These calculated values have been blurred a little, so none is exact.

For a system consisting of the complex formed by B at a substitutional site and N at a substitutional site (BC–NC) in cubic diamond (carbon), the approximate DFT-HSE06 pairing energy (neutral pair from neutral constituents, energy released on pairing) is about 5.88 eV.
According to approximate DFT-HSE06, the pairing energy (neutral pair from neutral constituents, energy released on pairing) for Ge on Y's site next to interstitial O in cubic Y2O3 (Ia-3) equals about 2.01 eV.
Applied to B on C's site next to a vacancy of C in C (Fd-3m), approximate DFT-HSE06 gives the pairing energy (neutral pair from neutral constituents, energy released on pairing) as 3.06 eV.
What does approximate DFT-HSE06 give for the pairing energy (neutral pair from neutral constituents, energy released on pairing) of the complex formed by substitutional Mg on the Ga site and Li at an interstitial site (Mg_Ga–Li_i) in zincblende gallium monoarsenide (F-43m, no. 216)? 2.00 eV.
For the complex formed by substitutional Nb on the Hf site and substitutional Sn on the Hf site (NbHf–SnHf) in monoclinic hafnium(IV) oxide (P21/c, no. 14), the approximate DFT-HSE06 pairing energy (neutral pair from neutral constituents, energy released on pairing) is 0.06 eV.
The entry for the complex formed by substitutional Si on the B site and H at an interstitial site (Si_B–H_i) in c-boron nitride records the approximate DFT-HSE06 pairing energy (neutral pair from neutral constituents, energy released on pairing) as 4.43 eV.
The approximate DFT-HSE06 prediction for the pairing energy (neutral pair from neutral constituents, energy released on pairing) of the complex formed by substitutional N on the O site and substitutional Ti on the Hf site (NO–TiHf) in ordered Hf0.5Zr0.5O2 (Pc, no. 7, an ordered alloy) is about 0.39 eV.
